Approximate values from a learned model for materials that may not exist (not calculations)

When the (0 0 1) face of AgAl3As2O2 (#115) is calculated with ML-DFT-r2SCAN, the ionization energy is 4.73 eV. When the (10-1) surface of Sr3NiNb2O9 (C2/m) is calculated with ML-r2SCAN+U+rVV10, the ionization energy is 5.61 eV. When the (11-20) surface of Ba3WO6 (R-3) is calculated with ML-r2SCAN+rVV10, the ionization energy is 3.94 eV. When the (1 0 1) face of AgSH (#54) is calculated with ML-r2SCAN+rVV10, the ionization energy is 5.41 eV. When the (010) surface of Cs3(CO3)Cl (Pnma) is calculated with ML-r2SCAN+rVV10, the ionization energy is 3.98 eV. We ran ML-DFT-r2SCAN on the (1 1 0) face of TlS (#140) and found that its ionization energy is 4.67 eV. When the (0 0 1) face of Na4ZnSeS2 (#2) is calculated with ML-DFT-r2SCAN, the ionization energy is 4.31 eV. When the (1 1 0) face of Ac2MoO6 (#41) is calculated with ML-DFT-r2SCAN, the ionization energy is 6.07 eV. We ran ML-r2SCAN+rVV10 on the (0 1 1) face of RbMgH2F (#1) and found that its ionization energy is 4.21 eV. We ran ML-DFT-r2SCAN on the (10-14) face of Cd2SnNb2O9 (#167) and found that its ionization energy is 7.01 eV. We ran ML-r2SCAN+rVV10 on the (001) surface of Na3Th2ZrAg3Se9 (P1) and found that its ionization energy is 4.56 eV. We ran ML-r2SCAN+U on the (0 1 1) face of B2O3 (#63) and found that its ionization energy is 8.45 eV. We ran ML-DFT-r2SCAN on the (1 0 0) face of MgNb2TiO8 (#119) and found that its ionization energy is 7.59 eV. When the (2 -1 0) face of Ba24HgLi5O36 (#2) is calculated with ML-DFT-r2SCAN, the ionization energy is 3.63 eV. We ran ML-r2SCAN+U on the (1 1 0) face of Al2ZrO6 (#136) and found that its ionization energy is 7.09 eV. When the (01-12) face of CeSb2O7 (#166) is calculated with ML-DFT-r2SCAN, the ionization energy is 7.57 eV. When the (100) surface of Li2CdGeS4 (I-4) is calculated with ML-DFT-r2SCAN, the ionization energy is 6.42 eV. When the (010) surface of RbCsCuSb (Pmmn) is calculated with ML-r2SCAN+rVV10, the ionization energy is 1.59 eV. When the (0 0 1) face of Sr2B2O5 (#14) is calculated with ML-DFT-r2SCAN, the ionization energy is 5.48 eV. We ran ML-r2SCAN+rVV10 on the (010) surface of MgZn2S3 (Cmc21) and found that its ionization energy is 6.62 eV. We ran ML-r2SCAN+rVV10 on the (001) surface of Ti2(O2)Cl2 (C2/m) and found that its ionization energy is 5.26 eV. We ran ML-DFT-r2SCAN on the (2 3 -1) face of Be10InGa3O16 (#10) and found that its ionization energy is 6.72 eV. When the (2 0 1) face of RbH2PO4 (#6) is calculated with ML-DFT-r2SCAN, the ionization energy is 6.53 eV. We ran ML-DFT-r2SCAN on the (011) surface of Na2TaVO4 (Pmma) and found that its ionization energy is 2.20 eV.